Estimated by a model fitted to DFT

| Formula | Space group | System | Functional | Result |
|---|---|---|---|---|
| low quartz (SiO2) | - | Ca_Si-K_i pair | ML-HSE06 | binding energy when E_F lies at the conduction band's bottom 0.27 eV |
| monoclinic HfO2 | - | complex of W on the Hf sublattice and C substituting for Hf at nearest-neighbour separation | ML-estimated HSE06 | binding energy (positive if they attract) (C_Hf(-2) + W_Hf(0) → C_Hf–W_Hf(-2)) 0.64 eV |
| tetragonal SrTiO3 | - | Zr on the Sr sublattice as a nearest neighbour of interstitial K | ML-predicted HSE06 | binding energy in the neutral charge state 0.12 eV |
| beta-Si3N4 | P63/m | Zr at a Si site paired with a K interstitial | ML-HSE06 | pair binding energy at total charge -1 1.98 eV |
| 2H-WS2 | - | one F atom in an interstitial position next to N occupying one S site | estimated HSE06 | binding energy evaluated at the valence band's top 0.23 eV |
| rhombohedral LaAlO3 | - | sulfur at an oxygen site beside an iron atom occupying an aluminum site | estimated HSE06 | binding energy (attraction positive) for Fe_Al(+1) + S_O(+4) → Fe_Al–S_O(+5) 0.23 eV |
| zinc-blende AlAs | F-43m | Sr_Al-Cl_i complex | estimated HSE06 | reaction energy gain for Sr_Al(-1) + Cl_i(+1) → Sr_Al–Cl_i(0) 0.87 eV |
| wurtzite ZnO | P63mc | Na_Zn-P_Zn pair | ML-HSE06 | energy gain upon Na_Zn(-1) + P_Zn(+3) → Na_Zn–P_Zn(+2) 1.58 eV |
| α-SnO | P4/nmm | 1NN complex of a single Si atom replacing Sn with a single Fe interstitial | surrogate HSE06 | binding energy (positive if they attract) (Si_Sn(0) + Fe_i(+2) → Si_Sn–Fe_i(+2)) 0.53 eV |
| 2H-WSe2 | - | nearest-neighbor pair of Mo on the W site and substitutional Fe on the W sublattice | ML-HSE06 | binding energy at E_F = mid-gap -0.1 eV |
| cubic GaAs | - | B_Ga-F_i pair | ML-predicted HSE06 | binding energy evaluated at the conduction band's bottom 0.08 eV |
| InGaZnO4 | P2/m | B occupying one Ga site with Sc on the In sublattice as its nearest neighbour, an ordered alloy | ML-HSE06 | stabilization energy of the pair in B_Ga(0) + Sc_In(0) → B_Ga–Sc_In(0) 0.04 eV |
| wurtzite GaN | P63mc | complex of the K-on-Ga substitution and the Si-on-Ga substitution at nearest-neighbour separation | ML-estimated HSE06 | binding energy for K_Ga(+1) + Si_Ga(+1) → K_Ga–Si_Ga(+2) 0.28 eV |
| hafnon, HfSiO4 | - | complex of substitutional Na on the Si sublattice and P at an O site | surrogate HSE06 | E_B (neutral) 6.24 eV |
| diamond cubic Si | - | 1NN complex of one N atom in an interstitial position with substitutional Mg on the Si site | ML-HSE06 | binding energy for all-neutral constituents 1.96 eV |
| germanium | - | vacancy of Ge next to interstitial Cu | surrogate HSE06 | binding energy for E_F pinned at mid-gap 1.35 eV |
| bixbyite Sc2O3 | - | complex of lanthanum substituting for scandium and a beryllium interstitial | surrogate HSE06 | energy released by the reaction La_Sc(0) + Be_i(-2) → La_Sc–Be_i(-2) 0.65 eV |
| ceria (CeO2) | - | As on O's site next to Ca on Ce's site | ML-predicted HSE06 | binding energy (positive if they attract) (As_O(0) + Ca_Ce(-2) → As_O–Ca_Ce(-2)) 0.59 eV |
| cubic InP | F-43m | one Hf atom in place of a host In atom and one La atom in place of a host In atom on neighbouring sites | ML-HSE06 | binding energy when E_F lies at the valence band's top 0.04 eV |
| Hf0.5Zr0.5O2 in hafnia's polar orthorhombic form, with Hf and Zr in alternate (001) planes | - | 1NN complex of an empty Hf lattice site with substitutional Y on the Zr site | ML-HSE06 | binding energy when E_F lies at mid-gap -0.4 eV |
| 4H-SiC | - | S_C-Te_C pair | estimated HSE06 | binding energy (positive if they attract) (between neutral defects) 0.2 eV |
| alpha-Al2O3 | R-3c | complex of a single Ti atom replacing Al and the P_O substitutional defect at nearest-neighbour separation | ML-HSE06 | binding energy of the neutral pair 1.96 eV |
| β-Ga2O3 | - | Te_O substitutional defect and substitutional Li on the Ga site on neighbouring sites | ML-estimated HSE06 | E_B (neutral) 3.12 eV |
| molybdenite (MoS$_{2}$) | P6$_{3}$/mmc, #194 | complex formed by a Cu interstitial and a vanadium interstitial | estimated HSE06 | E$_{bind}$ (energy cost of separating the pair) for (Cu$_{i}$-vanadium$_{i}$) (q = +3) from Cu$_{i}$ (q = +1) + vanadium$_{i}$ (q = +2) -0.51 eV |
| zinc-blende GaP | F-43m | nearest-neighbor pair of Cd at a Ga site and Ag at a Ga site | ML-HSE06 | charge-conserving binding energy for Ag_Ga(-2) + Cd_Ga(-1) → Ag_Ga–Cd_Ga(-3) -0.67 eV |
| monoclinic ZrO2 | P21/c | B_Zr-Y_Zr pair | ML-predicted HSE06 | pair binding energy (B_Zr(+1) + Y_Zr(-1) → B_Zr–Y_Zr(0)) 1.37 eV |
| bulk hexagonal BN | - | F on N's site next to interstitial Li | surrogate HSE06 | energy lowering upon pairing, F_N(+1) + Li_i(+1) → F_N–Li_i(+2) -0.93 eV |
| wurtzite AlN | P63mc | As_N substitutional defect directly beside one Zn atom in place of a host Al atom | ML-estimated HSE06 | binding energy with the Fermi level at mid-gap 0.24 eV |
| diamond | - | complex of silicon replacing a carbon atom and an extra, interstitial copper atom | ML-estimated HSE06 | charge-conserving binding energy for Si_C(0) + Cu_i(0) → Si_C–Cu_i(0) 0.18 eV |
| cubic Y2O3 | Ia-3 | Sr-on-Y substitution adjacent to one Nb atom in place of a host Y atom | surrogate HSE06 | association energy for Nb_Y(0) + Sr_Y(-1) → Nb_Y–Sr_Y(-1) 0.16 eV |
| zinc-blende ZnTe | - | nearest-neighbor pair of the Te vacancy and Hf replacing a Zn atom | surrogate HSE06 | fixed-charge binding energy (q = +1) 0.64 eV |
| bixbyite In2O3 | - | C at a site normally held by In paired with Al substituting for In at nearest-neighbour distance | surrogate HSE06 | complex binding energy for total charge +2 0.67 eV |